Machine-learning estimates, not calculations

SrPd2(100)/LaCuOSe(102) by surrogate r2SCAN+rVV10 (remark: this method failed a lab check: work of separation) -> separation work 1.34 J/m^2
Pm-3m HfRu(110) on P-3m1 CaMg2Sb2(0001) by surrogate r2SCAN+rVV10 (remark: this method failed a lab check: work of separation) -> separation work 1.68 J/m^2
PdSi(011) (MnP structure)–Cr(110) interface by surrogate r2SCAN+rVV10 (remark: this method has passed no lab check, and failed one on pairs that react) -> ideal work of separation (W_sep) 3.28 J/m^2
Ni(100)/HfIr3(110) by surrogate r2SCAN+rVV10 -> separation work 4.61 J/m^2
Fd-3m Fe3O4(110) on P-6m2 TaN(11-20) by surrogate r2SCAN+rVV10 -> separation work 2.89 J/m^2
NdTe(100)/AlN(10-10) by surrogate r2SCAN+rVV10 (remark: this method failed a lab check: work of separation) -> separation work 1.19 J/m^2
GaSb(111)B/RbTbSe2(0001) by surrogate r2SCAN+rVV10 -> separation work 0.49 J/m^2
TaB(001)/BaAgP(10-12) by surrogate r2SCAN+rVV10 (remark: this method failed a lab check: work of separation) -> separation work 2.22 J/m^2
Pt(110)/TlInS2(10-12) by surrogate r2SCAN+rVV10 (remark: this method failed a lab check: work of separation) -> separation work 2.22 J/m^2
ThSe2(101)/GaSb(110) by surrogate r2SCAN+rVV10 -> separation work 0.53 J/m^2
GeF2(011)/CaBr2(110) by surrogate r2SCAN+rVV10 -> separation work 0.42 J/m^2
NiSi2(110) (fluorite structure)–Ir(001) interface by surrogate r2SCAN+rVV10 (remark: this method has passed no lab check, and failed one on pairs that react) -> ideal work of separation (W_sep) 4.86 J/m^2